About these data: all values are estimated by a machine-learned model of the named method and are neither calculated nor measured. Some random noise has been added.

ML-predicted r2SCAN predicts the bulk-to-interface segregation energy for V (bcc) on Ge(001) with Sb on a host lattice site at the interface (remark: an idealized interface) to be -1.62 eV.
Applied to Ag(111) on N-ended ε-Fe2N-type Ta2N(-12-11) with 10.8 atoms/nm² of P where the two meet (remark: this method has passed no lab check, and failed one on pairs that react), ML-predicted r2SCAN+rVV10 gives the relaxed separation energy per unit area as 1.2 J/m².
What does ML-predicted HSE06 give for the neutral-pair binding energy of the nearest-neighbour configuration of substitutional Ru on the Si site and a single Ru atom replacing Ge in SiGe? 0.6 eV.
When interstitial Li in the first coordination shell of Al occupying one Y site in Y2O3 (Ia-3) is treated with ML-predicted HSE06, the neutral complex binding energy is 1.09 eV.
Method: ML-predicted HSE06; property: binding energy (cost of moving the two defects far apart, all species neutral); structure: S occupying one Te site with the Na interstitial as its nearest neighbour in zinc-blende ZnTe; value: 0.4 eV.
According to ML-predicted r2SCAN, the relaxed work of separation for the Ag(001)/C40-type TaSi2(11-21) interface with H at 3/4 monolayer coverage (remark: not checked against measurements) equals about 0.9 J/m2.
Q: What is the ML-predicted r2SCAN relaxed separation work for the TiN(001)-on-Si-ended A15-type V3Si(111) interface carrying N at 9.7 atoms per nm² (remark: not checked against measurements)? A: 0.5 J/m2.
Property: interfacial segregation energy; system: an interstitial Mo atom at the buried interface of CaGe (CrB type)-covered Si(001) (remark: an idealized interface); ML-predicted r2SCAN value: -1.0 eV.
The predicted stepwise interstitial binding energy for the defect in Si made by adding a single Cr interstitial to the dopant-decorated vacancy Te2V (remark: all defects neutral), using ML-predicted HSE06, is 1.4 eV.
The short answer is that the ML-predicted HSE06 pair binding energy (energy of the isolated neutral defects minus that of the neutral pair) for the first-neighbour pair formed by vanadium at an interstitial site and the Pt_i defect in silicon is 0.7 eV.
Next is As occupying one Ge site and Ni on the Si sublattice in adjacent positions in the SiGe, ordered as zinc blende (the real alloy is random) lattice, where ML-predicted HSE06 puts the pair binding energy (energy of the isolated neutral defects minus that of the neutral pair) at about 1.6 eV.
Note that the ML-predicted r2SCAN+rVV10 interfacial work of separation (both surfaces relaxed, impurity retained by the one that binds it more strongly) for RuAl(110) deposited over 10.1 atoms of N per square nanometre on baddeleyite-type ZrO2(111) (remark: this method failed a lab check: a work of adhesion's change between two substrates) is 0.70 J/m2.
The entry for the Os(0001)/YF3(001) (β-YF3 structure) interface with F at 2.3 atoms per nm² (remark: this method failed a lab check: a work of adhesion's change between two substrates) records the ML-predicted r2SCAN+rVV10 work of separation (relaxed separated slabs minus the joined interface, per unit area, with the impurity on its preferred side) as about 0.9 J/m2.
With ML-predicted HSE06, the defect-defect binding energy for the 1NN complex of a single Cu atom replacing Si with a single Ru interstitial in HfSiO4 (remark: all defects neutral) is 6.21 eV.
Going by ML-predicted r2SCAN, the interface segregation energy (lowest-energy interface site minus semiconductor bulk site) for the In-on-Si substitution located at the Si(001)/Ba (bcc) boundary (remark: an idealized interface) should be -1.44 eV.
